Estimates for ideal, clean interfaces

* P4/nmm CuMnAs(100) on Pm-3m TiIr3(100): ML-estimated r²SCAN+rVV10 W<sub>sep</sub> 4.1 J/m2
* AlB2-type YSi<sub>2</sub>(11-20)/cubic LaPb<sub>3</sub>(110) interface: ML-estimated r²SCAN+rVV10 W<sub>sep</sub> 1.4 J/m2
* Sn(100) on LiYF<sub>4</sub>(112) (scheelite type): ML-estimated r²SCAN+rVV10 (remark: this method failed a lab check: a work of adhesion's change between two substrates) W<sub>sep</sub> 0.3 J/m2
* orthorhombic Au<sub>2</sub>O<sub>3</sub>(110)/trigonal Ge<sub>2</sub>Sb<sub>2</sub>Te<sub>5</sub>(0001) interface: ML-estimated r²SCAN+rVV10 W<sub>sep</sub> 1.8 J/m2
* cubic V<sub>3</sub>Sn(100)/fergusonite GdNbO<sub>4</sub>(110) interface: ML-estimated r²SCAN+rVV10 (remark: this method failed a lab check: work of separation) W<sub>sep</sub> 1.8 J/m2
* stannite Cu<sub>2</sub>CdGeTe<sub>4</sub>(001)/brownmillerite Ba<sub>2</sub>In<sub>2</sub>O<sub>5</sub>(100) interface: ML-estimated r²SCAN+rVV10 W<sub>sep</sub> 2 J/m2
* trigonal Zr<sub>5</sub>Te<sub>6</sub>(10-10)/rhombohedral RbTmS<sub>2</sub>(0001) interface: ML-estimated r²SCAN+rVV10 (remark: this method failed a lab check: work of separation) W<sub>sep</sub> 0.3 J/m2
* I-42m Ag2ZnSnS4(110) on Pmn21 AgCu2PS4(010): ML-estimated r²SCAN+rVV10 W<sub>sep</sub> 0.5 J/m2